Estimated by a model fitted to DFT

* 3C-GaP, Ta atom occupying a Ga lattice site next to a Ge atom occupying a Ga lattice site: ML-predicted HSE06 (remark: shallow levels aren't counted) transition level ε(+2/+1) measured from the VBM 0.93 eV